Surrogate-model predictions

ML-predicted HSE06 hybrid DFT run on m-O2Zr, pair made of Ba replacing Zr and N replacing O finished: binding energy (neutral defects, isolated defects minus complex) = 2.57 eV